Learned estimates of DFT results for materials that may not exist:

Compound, Theory, Remark, Ideal work of separation [J m-2]
bilayer AuC2S2O6F6, ML-r2SCAN+rVV10, this method failed a lab check, 0.163
bilayer of GeAs₂, ML-r2SCAN+rVV10, this method failed a lab check, 0.319
bilayer of RbPb₅Cl₁₁, ML-r2SCAN+rVV10, this method failed a lab check, 0.303
bilayer ZrTe, ML-r2SCAN+rVV10, this method failed a lab check, 0.493
bilayer of Nb₂Se₆Cl, ML-r2SCAN+rVV10, this method failed a lab check, 0.301
bilayer Ta2NiSe6, ML-r2SCAN+rVV10, this method failed a lab check, 0.336
bilayer of TaYS₃, ML-r2SCAN+rVV10, this method failed a lab check, 0.342
bilayer of YTe₃, ML-r2SCAN+rVV10, this method failed a lab check, 0.380
bilayer of TaBr₂, ML-r2SCAN+rVV10, this method failed a lab check, 0.244
2L-Sc₂GeI₂ (SG 166), ML-r2SCAN+rVV10, this method failed a lab check, 0.249
bilayer of WOI₂, ML-r2SCAN+rVV10, this method failed a lab check, 0.274
bilayer of FeC₂N₂S₂, ML-r2SCAN+rVV10, this method failed a lab check, 0.217
bilayer of Ni₂PI₂, ML-r2SCAN+rVV10, this method failed a lab check, 0.297
bilayer of LiAlP₂S₆, ML-r2SCAN+rVV10, this method failed a lab check, 0.230
bilayer CrOBr, ML-r2SCAN+rVV10, this method failed a lab check, 0.251
bilayer TiCl2, ML-r2SCAN+rVV10, this method failed a lab check, 0.198
bilayer of ScS₃, ML-r2SCAN+rVV10, this method failed a lab check, 0.339
bilayer PdTeSe, ML-r2SCAN+rVV10, this method failed a lab check, 0.597
bilayer of MoTe₃, ML-r2SCAN+rVV10, this method failed a lab check, 0.357
bilayer of TiBi₂S₄, ML-r2SCAN+rVV10, this method failed a lab check, 0.309
bilayer of YCuP₂Se₆, ML-r2SCAN+rVV10, this method failed a lab check, 0.257
bilayer of Mg₂Al₂S₅, ML-r2SCAN+rVV10, this method failed a lab check, 0.246
bilayer of NbRuTe₄, ML-r2SCAN+rVV10, this method failed a lab check, 0.372
bilayer of CrSBr, ML-r2SCAN+rVV10, this method failed a lab check, 0.239
bilayer of RhBr₃, ML-r2SCAN+rVV10, this method failed a lab check, 0.227
bilayer AlGeTe3, ML-r2SCAN+rVV10, this method failed a lab check, 0.249
bilayer of GaSiTe₃, ML-r2SCAN+rVV10, this method failed a lab check, 0.271
bilayer FeCdTe5, ML-r2SCAN+rVV10, this method failed a lab check, 0.361
bilayer of TaOsS₄, ML-r2SCAN+rVV10, this method failed a lab check, 0.362
bilayer of HfOBr, ML-r2SCAN+rVV10, this method failed a lab check, 0.253
bilayer VRhTe4, ML-r2SCAN+rVV10, this method failed a lab check, 0.417